Task: estimate the ML-r²SCAN+rVV10 and r²SCAN result for dibarium titanate (space group P212121).
Answer: electron Frohlich coupling 3.9

Q: What does ML-r²SCAN give for UInMo4S8 (space group F-43m)?
A: The zero point energy is 44.4 meV/atom.

Q: What does ML-r²SCAN give for Sr3Y2Si3 (space group Imm2)?
A: The Young's modulus is 66 GPa.

Q: What does ML-r²SCAN give for Sc2SiS (space group P4/mmm)?
A: The elastic constant (C44) is 49.7 GPa.

Task: estimate the ML-r²SCAN+U shifted to the HSE06 gap result for Sr3MnO5 (space group P4cc).
Answer: refractive index at 589 nm (along c) 2.17

Q: What does ML-r²SCAN+U give for TlCoBiF6 (space group C2/m) (T = 300 K)?
A: The lattice thermal conductivity in 100 nm grains is 0.84 W/(m K).

Task: estimate the ML-r²SCAN result for Mg2MnWN4 (space group Pmma).
Answer: net moment 0.000 μB per atom

Task: estimate the ML-r²SCAN result for Zn2Cu4NiAu2 (space group Pmm2).
Answer: cohesive energy with spin-orbit coupling 3.45 eV/atom